Estimates from a network trained on simulations for known or invented materials.

[ML-r2SCAN meta-GGA] La₆Ru₂Rh (space group C2/m): resistivity times mean free path along best axis = 20 ×10⁻¹⁶ Ω m²